Estimated by a model fitted to DFT

Pm-3m TiRe(110) on P42/mnm CrO2(110) by ML-r2SCAN+rVV10 → work of separation 4.3 J/m²
Sn(101) (I41/amd) on top of PdGe(111) (Pnma) by ML-r2SCAN+rVV10 → work of separation 1.9 J/m²
Cmcm ScGe(010) on Fd-3m TiW(111) [bcc (111)] by ML-r2SCAN+rVV10 → work of separation 3.2 J/m²
I4/mcm Zr2Si(001) on R-3m PtTe(0001) by ML-r2SCAN+rVV10 → work of separation 2.5 J/m²
LuS(100) (Fm-3m) on top of Co(100) (Fm-3m) by ML-r2SCAN+rVV10 → work of separation 2.2 J/m²
ScSe(100) (Fm-3m) on top of NdHg(111) (Pm-3m) by ML-r2SCAN+rVV10 → work of separation 1.2 J/m²
LaNi2(110) (Fd-3m) on top of Ni2Si(001) (Pnma) by ML-r2SCAN+rVV10 → work of separation 3.9 J/m²
HoS(100) (Fm-3m) on top of SrGa4(112) (I4/mmm) by ML-r2SCAN+rVV10 → work of separation 1.1 J/m²
Pm-3m VRh3(111) on Pnma ThSe2(001) by ML-r2SCAN+rVV10 (remark: this method failed a lab check: work of separation) → work of separation 2.1 J/m²
R-3m Bi3Se4(0001) on I-42m Ag2ZnSnS4(001) by ML-r2SCAN+rVV10 (remark: this method failed a lab check: work of separation) → work of separation 0.4 J/m²
Pb(111) on a Ti-terminated 211 MAX-type Ti2GaC(0001) substrate by ML-r2SCAN+rVV10 (remark: this method has passed no lab check, and failed one on pairs that react) → work of separation 2.8 J/m²
ScAuSn(100) (F-43m) on top of CuAlO2(01-12) (R-3m) by ML-r2SCAN+rVV10 → work of separation 1.1 J/m²